Within ML-DFT-r2SCAN, tetragonal Ti$_2$RhPb [No. 123] is found to have a ΔH$_f$ of -0.4 eV/atom.

Zr$_{0.09}$Si$_{0.56}$B$_{0.35}$ glass was studied in ML-DFT-r2SCAN (remark: a learned potential made the glass), where its formation energy E$_f$ equals 0.1 eV/atom.

hexagonal ZrTi$_{15}$C$_8$ [No. 191] was studied in ML-DFT-r2SCAN, where its predicted energy band gap equals 0.0 eV.

Within ML-r²SCAN+rVV10, amorphous Bi14Se86 (remark: a learned potential made the glass) is found to have a ρ of 4.8 g cm⁻³.

Ga$_{0.77}$Si$_{0.23}$O$_{1.615}$ glass was studied in ML-r²SCAN+rVV10 (remark: a learned potential made the glass), where its elastic modulus (E) equals 95 GPa.

Within ML-DFT-HSE06, S on P's site in CaGe(PO4)2 [C2/c] (remark: further charges may be stable) is found to have an acceptor ionization energy (0/-1) of 4.6 eV.

orthorhombic Y$_6$PtS$_4$ [No. 63] was studied in ML-DFT-HSE06, where its predicted energy band gap equals 0.0 eV.

A Bi atom occupying a S lattice site ($\mathrm{Bi_{S}}$) in cubic MgCd$_3$S$_4$ [No. 215] was studied in an ML model of the study of a defect (r²SCAN+rVV10, against HSE06's band edges) (remark: further charges may be stable), where its defect formation energy (DFE) with E$_F$ at the center of the band gap, under defect-favoring growth conditions equals 2.1 eV.

the In$_{0.25}$Ga$_{0.75}$As$_{0.5625}$P$_{0.4375}$/In$_{0.25}$Al$_{0.375}$Ga$_{0.375}$As$_{0.75}$P$_{0.25}$ heterojunction, coherently strained to (001)-oriented GaAs was studied in ML-HSE06+SOC (remark: this method failed a lab check), where its valence band discontinuity ΔE$_v$ (positive if higher in In$_{0.25}$Ga$_{0.75}$As$_{0.5625}$P$_{0.4375}$) equals 0.1 eV.

Within ML-DFT-r2SCAN, a single bismuth impurity atom in hexagonal Sc [No. 194] is found to have a solution enthalpy referenced to the pure solute element of -1.6 eV.

Within ML-DFT-r2SCAN, triclinic Ca$_4$As$_2$ClF [No. 2] is found to have a κ$_L$ (avg., isotopically pure, 300 K, r2SCAN-BTE) of 1.7 W/m·K.

Within ML-DFT-r2SCAN, the (0001) surface of Cu29Be3Ge4 [P31m] is found to have a N adsorption energy (r2SCAN) of 0.5 eV.

the BAs(001)/Y$_5$Ge$_3$ interface was studied in ML-r²SCAN with HSE06 band edges (remark: this method failed a lab check), where its electron Schottky barrier equals 1.0 eV.

Ta$_{0.52}$Ti$_{0.4}$Si$_{0.08}$O$_{2.26}$ glass was studied in ML-DFT-HSE06 (remark: a learned potential made the glass), where its predicted E$_g$ including tail states equals 4.2 eV.

Within ML-DFT-r2SCAN, the (24-1) surface plane of monoclinic LaYSi$_2$N$_2$O$_4$ [No. 15] is found to have a valence band maximum below the vacuum level of 5.4 eV.

Within ML-r²SCAN+rVV10, Te$_{0.82}$Al$_{0.18}$O$_{1.91}$ glass (remark: a learned potential made the glass) is found to have a formation energy E$_f$ of -1.4 eV/atom.

Within ML-DFT-r2SCAN, tetragonal Na$_3$KHg$_2$H$_8$ [No. 99] is found to have an electron effective mass m* of 0.5 mₑ.

monoclinic GeAsSe [No. 12] was studied in ML-r²SCAN+rVV10, where its κ$_L$ (avg., isotopically pure, 300 K, r2SCAN-BTE) equals 8 W/m·K.

$\mathrm{V_{Sr}}$ migration in hexagonal Sr$_5$(PS$_4$)$_3$Cl [No. 176] (ion charge: 2, path: the easiest) was studied in ML-HSE06 on a learned potential's paths, where its barrier height for migration equals 1.0 eV.

Within ML-DFT-r2SCAN, Zn$_3$Hf on Al$_2$O$_3$ (remark: a learned potential made the glass) is found to have an unrelaxed interfacial separation energy per unit area of 1.2 J m⁻².

Within ML-DFT-r2SCAN, MgF2 [P-6m2] is found to have a hole effective mass m$_h$* of 5 mₑ.

Within ML-DFT-HSE06, monoclinic LaAgCdP$_2$ [No. 10] is found to have a predicted energy band gap of 1.0 eV.

Within an ML model of a dielectric-dependent hybrid+SOC, the SrZr$_x$Hf$_{1-x}$O$_3$ (x = 0.75)/Ba$_x$Sr$_{1-x}$ZrO$_3$ (x = 0.5) heterojunction, coherently strained to (001)-oriented PbHfO$_3$ (remark: this method failed a lab check) is found to have a conduction band discontinuity ΔE$_c$ (positive if higher in Ba$_{0.5}$Sr$_{0.5}$ZrO$_3$) of -0.4 eV.

Within ML-DD-RSH-CAM, a Te-on-Zn antisite defect ($\mathrm{Te_{Zn}}$) in hexagonal ZnTe [No. 186] (remark: further charges may be stable) is found to have an acceptor ionization energy (0/-1) of 1.6 eV.

Mo on CdTe(110) was studied in ML-DFT-r2SCAN, where its interfacial energy equals 1.5 J m⁻².

Within ML-HSE06+SOC, Si0.875Sn0.125/Si0.25Ge0.75 on Ge(110) (remark: this method failed a lab check) is found to have a valence band discontinuity ΔE$_v$ (positive if higher in Si$_{0.875}$Sn$_{0.125}$) of -0.2 eV.

Within ML-DFT-r2SCAN, tetragonal CaMg$_2$Ga$_{10}$ [No. 123] is found to have a predicted energy band gap of 0.0 eV.

Within ML-r²SCAN+rVV10, orthorhombic Ba$_2$Sn$_4$TeS$_7$ [No. 29] is found to have a predicted energy band gap of 1.0 eV.

A single tungsten impurity atom in rhombohedral Bi [No. 166] was studied in ML-r²SCAN+rVV10, where its solution enthalpy referenced to the pure solute element equals 4.0 eV.

Within ML-r²SCAN+rVV10 with HSE06 band edges, a CaGa$_4$O$_7$(110)/LaCuOS(001) stack is found to have a valence band discontinuity ΔE$_v$ (positive if higher in CaGa$_4$O$_7$) of -2.7 eV.

The (20-1) surface plane of monoclinic LaY$_3$Mg [No. 12] was studied in ML-RPBE, where its H adsorption energy (RPBE) equals -0.9 eV.

Within ML-DFT-r2SCAN, rhombohedral Mo$_2$Cr$_3$Fe [No. 166] is found to have a G of 88 GPa.